1. Rb2CdGaBrF8 (P1): ML-r²SCAN ε(0) 6.9
2. Mg5IrAu (P4/mmm): ML-r²SCAN incompressibility 71 GPa
3. amorphous Si51Sr39Y10 oxide: ML-r²SCAN (remark: a learned potential made the glass) static k value 9.3
4. KNa2LiTlTeBr9 (I-4m2): ML-r2SCAN+rVV10 hole mass 2.00 mₑ
5. amorphous S68Ti32 oxide: ML-r²SCAN (remark: a learned potential made the glass) per-atom formation energy -2.23 eV/atom
6. La4AgAlAs2F2 (P63/mmc): ML-r²SCAN estimated E_gap 0.00 eV
7. β-Al1.5In0.5O3/β-Al0.5In0.5GaO3 on β-Al1.5Ga0.5O3(010): an ML model of a dielectric-dependent hybrid with spin–orbit coupling (remark: this method failed a lab check) conduction band offset of β-Al0.5In0.5GaO3 with respect to β-Al1.5In0.5O3 -0.96 eV
8. amorphous Al33Ta28Te26Zr13 oxide: ML-r2SCAN+rVV10 (remark: a learned potential made the glass) energy of formation ΔE_f -2.66 eV/atom
9. Cu2HgSiSe4 (Pmn21), Al on Si's site: ML-r2SCAN with HSE06 band edges (remark: further charges may be stable) (-1/0) defect level above the top of the valence band 0.04 eV
10. GaP/ZnSe interface, coherently strained to (001)-oriented GaAs: ML-HSE06 with spin–orbit coupling (remark: this method failed a lab check) valence band offset of GaP with respect to ZnSe 0.57 eV
11. K2MgAuAs (P63/mmc): ML-r²SCAN hole mass 1.16 mₑ
12. bilayer of ZrSeS: ML-r2SCAN+rVV10 (remark: this method failed a lab check) ideal work of separation 0.278 J m⁻²